ML-DFT (r2SCAN) gives Na2MnO2 (Immm, orthorhombic) a total infrared intensity of 1733 km/mol.

ML-r²SCAN shifted to the HSE06 gap gives Sn2N2Se (Immm, orthorhombic) an onset of direct absorption at 10 per μm of 2.7 eV.

ML-DFT (r2SCAN) gives Cs2KRhO6 (P2_1, monoclinic) a hole density of states mass of 18 m_e.

ML-DFT (r2SCAN) gives Ba2Pd4CuGe3 (P-4m2, tetragonal) an interband ε2 (3 eV) of 7.4.

ML-HSE06+SOC gives the junction between GaAsSb (93.75% Sb) and In0.375Al0.625As0.75Sb0.25, pseudomorphic on InAs(001) a predicted first layer's gap of 0.54 eV.

ML-hybrid DFT (HSE06) predicts that CrSi2O5 (P-1, triclinic) has a predicted least direct gap of 3.9 eV.

ML-hybrid DFT (HSE06) gives KYP2S7 (C2, monoclinic) a predicted least direct gap of 3.4 eV.

ML-DFT (r2SCAN) gives AlFe10Ni2Pd4Pt5 (P6_3/mmc, hexagonal) an elastic constant (C13) of 127 GPa.

ML-DFT (r2SCAN) gives Mg3TeSe2 (C2/c, monoclinic) an isochoric specific heat at 298 K of 0.39 J/(g K).

ML-hybrid DFT (HSE06) predicts that SrN2I2 (C2/m, monoclinic) has a predicted band gap with spin-orbit coupling of 5.1 eV.

ML-r²SCAN+rVV10 predicts that the tungsten diphosphide (010) (Cmc2_1)/boron subphosphide (10-11) (R-3m) interface has a shortest distance across of 1.9 Å.

ML-DFT (r2SCAN) predicts that Zn3Se2O (Cc, monoclinic) has a reflectance below the gap of 0.18.